Estimates, from a fitted model

Columns: ML-estimated Youngs modulus [GPa]; ML-estimated melting point [K]; ML-estimated volume per atom V₀ [Å³]; ML-estimated heat of formation [eV atom⁻¹]; ML-estimated isotropic shear modulus [GPa]
Tm2Yb2Lu2Ge6O21 is 169, 2025, 12.96, -2.91, 60
Er₆Ni₁₆P₇ is 199, 1636, 13.69, -0.94, 74
Pd2.82Ga0.18Pb (Pm-3m) is 120, 1265, 16.61, -0.35, 42
TiH₄ZrN₄ (Fm3̄m) is 121, 1113, 9.14, -0.79, 48
Sr2ErMn2AgGe3 is 97, 1390, 22.3, -0.54, 40
HfAs₂ is 179, 1833, 18.55, -0.85, 73
Ir₀.₆₃Sn₀.₃₇O₂ (P4₂/mnm) is 246, 1767, 11.14, -1.20, 90
CrCoNi₂ is 252, 1543, 11.17, 0.00, 100
SnGe₁₂ is 106, 891, 23.4, -0.01, 45
K₂RuO₃ is 55, 1157, 16.46, -1.53, 21
FeAlCu₂ is 145, 1238, 12.45, -0.13, 54
GePd₃ is 157, 1407, 14.40, -0.49, 55
Sm2MoO6 is 133, 1891, 13.51, -3.11, 51
AlMn₂ is 244, 1540, 12.41, -0.20, 100
Ru(NiB)₂ is 268, 1555, 9.22, -0.29, 100
Ti₀.₆₅Ta₀.₀₉₃₅Nb₀.₀₁₆₅V₀.₂₄C is 467, 2894, 10.20, -0.85, 200
Zr₄GeC₃ is 296, 2833, 14.58, -1.03, 120
Nb₂SnN is 195, 1965, 15.16, -0.72, 72
CTi₀.₂V₀.₈ is 473, 2958, 9.47, -0.63, 210
Y5Mg5Al12Co4Si6 is 161, 1467, 17.45, -0.53, 66
BaNd₂Ga₂O₇ is 185, 1853, 13.39, -3.10, 73
Cr₂PtC is 259, 1779, 11.23, -0.21, 100
Ta₂Nb₃V₃Re is 168, 2273, 16.34, -0.11, 61
BaCa3F6O is 98, 1592, 14.92, -4.04, 38
Zr₇Ti₇Nb₃S₃ is 155, 1728, 18.47, -0.61, 57
Fe₂.₆V₀.₄Ge is 186, 1461, 12.06, -0.15, 69
Na₂CdSe₂ is 38.8, 1146, 25.4, -1.02, 15
Ni3O is 173, 1396, 10.09, -0.45, 65
Pt₀.₅Ta₀.₅C₀.₉₄ is 272, 2032, 11.64, -0.16, 110
Hf₄Ti₆C₇N₃ is 466, 3208, 11.10, -1.30, 190
Gd₅Mg₅Al₁₂Sc₄Ge₆ is 125, 1521, 20.0, -0.60, 53
InGaHgGe2S8 is 47.3, 1088, 23.5, -0.59, 18